Wherever a method is named below, the value is a machine-learned estimate of what it would give, not a calculation or measurement. Some random noise has been added.

Question: For silicon containing vanadium at an interstitial site attached to a monovacancy with one Sn substituted in its first shell, what is the interstitial binding energy (relative to the existing neutral cluster and a distant neutral interstitial, positive if bound) in ML-HSE06? Answer: 2.2 eV.
Result for SiGe, ordered as zinc blende (the real alloy is random) containing substitutional B on the Ge site and vanadium substituting for Ge as nearest neighbours (remark: all defects neutral), ML-HSE06 level, defect-defect binding energy: 1.0 eV.
When interstitial F trapped by a vacancy decorated with two Sn on adjacent substitutional sites in Si (Fd-3m) is treated with ML-HSE06, the trapping energy (energy released when the neutral cluster binds one more neutral interstitial) is 2.6 eV.
The table lists the ML-HSE06 binding energy (separated minus paired, all defects neutral) for Ta occupying one Si site and the Be_Si substitutional defect on neighbouring sites in SiGe, ordered as zinc blende (the real alloy is random) as 1.5 eV.
